A fitted model's guesses for real and hypothetical materials (not first-principles results):

Crystal & Symmetry & System & Method & Remark & Result \\
\hline
P-3m1 MgI2(01-11) on Fm-3m LaN(100), fit 2 & - & - & ML-r²SCAN+rVV10 with HSE06 band edges & - & valence offset (film less substrate) -2.63 eV \\
MgSiAs$_2$(110)/cubic BN(110) heterojunction & - & - & ML-r²SCAN+rVV10 with HSE06 band edges & - & valence offset (film less substrate) 2.19 eV \\
La2Si2Sn & Pnma & - & ML-r²SCAN & - & bulk modulus 62 GPa \\
Mg$_3$Sb$_2$S & P$\bar{6}$m2, No. 187 & - & ML-r²SCAN & - & bulk modulus 51.1 GPa \\
KTa$_3$O$_6$(GeO$_3$)$_2$ & P$\bar{3}$m1, No. 164 & missing O atom, in the growth that favours it most & ML-r²SCAN with HSE06 band edges & further charges may be stable & formation energy with Fermi level in mid gap 0.30 eV \\
BeTe(001) covered by HfB$_2$ & - & - & ML-r²SCAN with HSE06 band edges & this method failed a lab check & electron barrier 1.37 eV \\
NaAg$_7$Cd$_4$Si$_4$O$_8$S$_8$ & P1, No. 1 & - & ML-r²SCAN+rVV10 & - & shear modulus 16.8 GPa \\
TiSi$_3$ & I4/mmm, No. 139 & - & ML-r²SCAN & - & formation energy -0.29 eV per atom \\
FeB4 on GaN(10-10) & - & - & ML-r²SCAN with HSE06 band edges & this method failed a lab check & electron barrier 0.73 eV \\
La$_5$Ru$_2$Au & I4/mcm, No. 140 & (1 1 1) surface & ML-RPBE & - & adsorption energy of OH by RPBE -1.99 eV \\
Si$_{0.65}$As$_{0.24}$Sb$_{0.11}$ glass & - & - & ML-r²SCAN+D3 & a learned potential made the glass & formation energy -0.22 eV/atom \\
CeN$_2$C$_2$ & Pnnm, No. 58 & - & ML-r²SCAN & - & static dielectric constant 16.0 \\